Rough figures, taken from calculations and perturbed at random.

Density functional theory with approximate r2SCAN meta-GGA puts the energy of the highest-lying transition state in which the impurity atom moves for vacancy-mediated vanadium diffusion on the Ru sublattice in Ru (ruthenium metal) at 1.22 eV.
Our approximate HSE06 hybrid DFT estimate of the Em along [0 0 1] for Ca interstitial migration in ZrSiO4 (zirconium orthosilicate) (I41/amd, zircon-type, charge state +2) is about 0.4 eV.
The entry for substitutional In on Si site 4 (1 Mo and 2 Si neighbors) in layer 2 of the a-Mo0.33Si0.67/Si interface (sample 1) records the approximate r2SCAN (VASP, relaxed, spin orbit: False) ΔΦBn as about -0.06 eV.
Next is a Zn monovacancy complexed with a substitutional Cl impurity at the S site in zinc-blende ZnS (F-43m) (remark: the host may rearrange around Cl_S–v_Zn(+1)), where approximate r2SCAN meta-GGA puts the metastable (+1/0) defect level above the top of the valence band at about -0.50 eV.
The approximate r2SCAN+rVV10 with HSE06 band edges functional places the conduction band offset of SnS with respect to ZnTe for Pnma SnS(100) on F-43m ZnTe(110) at about 0.02 eV.
The table lists the approximate r2SCAN meta-GGA migration barrier in the (0 0 1) plane for Br migration by the interstitial mechanism in WSe2 (P63/mmc, bulk 2H, charge -1) (remark: r2SCAN's barrier changed by -0.36 eV from the smaller supercell to the larger, so it may not be converged in the cell's size) as about 1.3 eV.
For a system consisting of Fe migration by the interstitial mechanism in Sc2O3 (Ia-3, bixbyite, charge +3, unpaired electrons: 5), the approximate r2SCAN meta-GGA barrier to long-range migration in three dimensions is about 1.40 eV.
In this work, the segregation energy relative to the bulk for sample 16 of the Si0.5Ge0.5/amorphous Ti0.50(Si,Ge)0.50 junction with P in place of Si at site 1 of plane 1 (adjacent to 2 Ti and 3 Si) at the approximate r2SCAN (VASP, relaxed) level is -0.78 eV.
Our approximate PBE0 estimate of the (+1/0) defect level above the top of the valence band for Zr on Al's site next to Zr on Al's site in wurtzite AlN (P63mc) is about 4.34 eV.
The approximate r2SCAN+rVV10 with HSE06 band edges conduction band offset of Ge with respect to Mg2Si for Ge(111) [Fd-3m] on top of Mg2Si(111) [Fm-3m] is 0.57 eV.
According to approximate r2SCAN+rVV10 with HSE06 band edges, the conduction band offset of HfS3 with respect to GeH for a HfS3/GeH van der Waals heterostructure (remark: unreliable, as it has next to no gap) equals -1.3 eV.
For diffusion of the Mg_{Ga}-V_{Ga} complex in GaSb (gallium(III) antimonide) (charge state -4) (remark: The guest and the vacancy have formal charges of one sign, so they may repel, and be kept together only by the definition; In r2SCAN a form with the empty site further from the guest, or the host further rearranged, lies up to 0.1 eV below the lowest compact form; The r2SCAN search in 128 sites also met a path whose top is at only about 1.6 eV), the approximate r2SCAN meta-GGA energy of the highest-lying transition state in which the impurity atom moves is about 0.40 eV.
With approximate r2SCAN+rVV10 with HSE06 band edges, the valence band offset of Bi2Sn2O7 with respect to BeSe for Bi2Sn2O7(110) [Fd-3m] on top of BeSe(110) [F-43m] is about -1.57 eV.
At the approximate r2SCAN (Ansatz, on a learned potential's structure, coarse mesh) level, the segregation energy normalized by the number of defects for the S-doped Cu Σ19(331) grain boundary (large-volume substitutional site, 2× cell) is -0.28 eV.
Property: (0/-1) defect level below the bottom of the conduction band; system: a substitutional Li impurity at the Ga site complexed with a substitutional F impurity at the O site in β-gallia; approximate HSE06 hybrid DFT value: 3.5 eV.
